Values estimated by a neural network for known or invented materials:

When triclinic C12H7IN2O2S (space group P-1, no. 2) is calculated with ML-r2SCAN+rVV10 shifted to the HSE06 gap, the optical birefringence at 589 nm is 0.70.

When a neutral O-site vacancy (V_O) in cubic Ag3AsO4 (space group P-43n, no. 218) (oxygen-rich environment) is calculated with ML-r2SCAN meta-GGA, the formation energy before relaxation is 2.55 eV.

We ran ML-r2SCAN+rVV10 on monoclinic Ba4PdPtBr2 (space group P2/m, no. 10) and found that its absorptive part of the interband relative permittivity at 2 eV is 3.85.

We ran ML-r2SCAN meta-GGA on orthorhombic BeP2 (space group Pna2_1, no. 33) and found that its clamped-ion polarisability is 8.2 Å³ per formula unit.

When trigonal CaMg2Br6 (space group P-31m, no. 162) is calculated with ML-r2SCAN+rVV10, the m*h,∥c is 0.84 mₑ.

We ran ML-r2SCAN+rVV10 on rhombohedral ordered Cs1.5Li1.5As (space group R-3m, no. 166) and found that its m* of holes parallel to the (001) plane is 1.49 mₑ.

We ran ML-r2SCAN meta-GGA on orthorhombic Al5Rh (space group Cmmm, no. 65) and found that its energy of cohesion is 4.22 eV/atom.

We ran ML-r2SCAN meta-GGA on trigonal Fe4Co3As2Rh3 (space group P-3m1, no. 164) and found that its reflectivity at 650 nm is 56.4 %.

We ran ML-r2SCAN shifted to the HSE06 gap on tetragonal Cs4IrO4 (space group I4/m, no. 87) and found that its optical birefringence at 589 nm is 0.31.

We ran ML-r2SCAN meta-GGA on Tb3YHf2O10 (space group P21) (at 300 K) and found that its median relaxation time of heat-carrying phonons is 10.4 ps.

We ran ML-r2SCAN+rVV10 on monoclinic MgSb2Se9 (space group C2, no. 5) (absolute temperature 300 K) and found that its lattice thermal diffusivity αL is 0.61 mm²/s.

We ran ML-r2SCAN meta-GGA on monoclinic Cs2Pt2PuO6 (space group C2/m, no. 12) and found that its energy difference from the first conduction band to the next with the same spin is 0.09 eV.